None of the values below was calculated or measured; each is a machine-learned estimate of what the named method would yield. Some random noise has been added.

What does ML-HSE give for the pairing energy (neutral pair from neutral constituents, isolated defects minus complex) of Te on Ge's site next to interstitial Na in diamond-cubic Ge (Fd-3m)? 0.9 eV.
Using ML-HSE, we find that the binding energy (positive if they attract) (between neutral defects) for a pair made of a carbon-for-silicon substitution and a tungsten-for-germanium substitution in zinc-blende Si₀.₅Ge₀.₅ (ordered alloy) is 1.3 eV.
In the ML-HSE description of a vacancy with one C and one Zn on neighbouring lattice sites in silicon (Si) (remark: all defects neutral), the total vacancy-dopant binding energy is 2.30 eV.
Here the binding energy of the complex for neutral defects (> 0 is attractive) for a Ni(i)-Ni(i) pair in diamond-cubic germanium is given by ML-HSE as about 0.8 eV.
For a pair made of a substitutional La dopant and an interstitial Co atom in Si-I, we find the ML-HSE association energy (neutral pair from neutral constituents, isolated defects minus complex) to be about 2.3 eV.
Note that the ML-HSE trapping energy (energy released when the neutral cluster binds one more neutral interstitial) for a vacancy whose nearest neighbours include two Si in germanium after capturing a single copper interstitial is 3.6 eV.
Turning to an interstitial zirconium atom held at a vacancy decorated with three Te on adjacent substitutional sites in Si (elemental silicon), the ML-HSE attachment energy (one extra neutral interstitial joining a neutral cluster, positive if bound) amounts to about 1.36 eV.
We report the ML-HSE complex binding energy (neutral defects, positive if bound) for Te on Si's site next to Zr on Si's site in diamond cubic Si (Fd-3m) as 1.8 eV.
The ML-HSE data give the binding energy E$_b$ for neutral pair from neutral constituents (positive = bound) for Hf$_{i}$-P$_{Ge}$ in diamond-cubic Ge as 1.06 eV.
Based on ML-HSE, the interstitial trapping energy (energy before capture minus energy after, neutral charge states throughout) for tantalum at an interstitial site bound to the vacancy-dopant cluster Sn2V in germanium (Ge) is estimated at about 2.2 eV.
Here the binding energy (positive if they attract) (between neutral defects) for the (H(i)–Se(Ge)) defect complex in diamond-cubic germanium is given by ML-HSE as about 1.3 eV.
If you need the binding energy (positive if they attract) (between neutral defects) for Cd on Ge's site next to Zr on Ge's site in diamond-cubic Ge (Fd-3m), ML-HSE gives about 0.9 eV.
For the Zr<sub>Ge</sub>-In<sub>Ge</sub> complex in germanium, we find the ML-HSE binding energy E<sub>b</sub> for neutral defects (positive means attraction) to be -0.1 eV.
At the ML-HSE level, the binding energy (positive means attraction) for neutral defects for the Cu_Si-In_Si associate in elemental silicon is 0.8 eV.
Density functional theory with ML-HSE puts the binding energy (positive if they attract) (between neutral defects) for a pair made of an interstitial Cr atom and a Ge vacancy in diamond-cubic Ge at 2.79 eV.
Within the ML-HSE approximation, the binding energy of the complex (> 0 is attractive) for neutral defects for Al on Si's site next to interstitial Mo in diamond cubic Si (Fd-3m) takes the value about 1.46 eV.
In this work, the binding energy (positive if they attract) (between neutral defects) for a vacancy of Si next to Cr on Si's site in zinc-blende SiGe (F-43m, an ordered alloy) at the ML-HSE level is 0.8 eV.
What does ML-HSE give for the binding energy of the complex (neutral defects, > 0 is attractive) of the complex formed by a substitutional Sr dopant and the Ti interstitial in α-germanium? 2.4 eV.
